Estimated by a model fitted to DFT

| Compound | Space group | Case | Functional | Result |
|---|---|---|---|---|
| 2H-WSe2 | - | one Ta atom in place of a host W atom adjacent to Re on the W sublattice | estimated HSE06 | complex binding energy with E_F at the conduction band's bottom -0.03 eV |
| 4H-SiC | - | Sc_C-Ni_i pair | estimated HSE06 | binding energy (positive if they attract) (Fermi level at the valence band's top) 0.33 eV |
| β-Ga2O3 | - | Y in place of one Ga atom beside Ge on the Ga site | estimated HSE06 | neutral complex dissociation energy 0.05 eV |
| zinc-blende GaAs | F-43m | Zn_Ga substitution next to interstitial Cl | ML-HSE06 | fixed-charge binding energy (q = -2) -0.12 eV |